Learned estimates of DFT results (not calculations)

Sb(0001) on Ca-terminated CaZrO3(010) by ML-r²SCAN+rVV10 with HSE06 band edges -> electron barrier height 3.3 eV
Rh(001) on YAlO3(001) (orthorhombic perovskite structure) by ML-r²SCAN+rVV10 with HSE06 band edges -> electron barrier height 3.9 eV
Rh(001) on Si-terminated La2SiO5(010) by ML-r²SCAN+rVV10 with HSE06 band edges -> electron barrier height 2.7 eV
NiAl(110) on corundum-type In2O3(11−20) by ML-r²SCAN+rVV10 with HSE06 band edges -> electron barrier height -0.6 eV
RuAl(110) on ThO2(110) by ML-r²SCAN+rVV10 with HSE06 band edges -> electron barrier height 2.9 eV
Zr(0001) on diamond-type C(111) by ML-r²SCAN+rVV10 with HSE06 band edges -> electron barrier height 4.0 eV
Sb(0001) on ZnO(11−20) (wurtzite structure) by ML-r²SCAN+rVV10 with HSE06 band edges -> electron barrier height 0.5 eV
Sr(001) on MgWO4(010) by ML-r²SCAN+rVV10 with HSE06 band edges -> electron barrier height 0.4 eV
TiAl(101) on SiO2(100) (rutile structure) by ML-r²SCAN+rVV10 with HSE06 band edges -> electron barrier height 2.7 eV
Pt(111) on Sc2O3(110) by ML-r²SCAN+rVV10 with HSE06 band edges -> electron barrier height 3.1 eV
Ir(111) on YAlO3(001) by ML-r²SCAN+rVV10 with HSE06 band edges -> electron barrier height 4.0 eV
Fe(110) on MgO(110) by ML-r²SCAN+rVV10 with HSE06 band edges -> electron barrier height 2.8 eV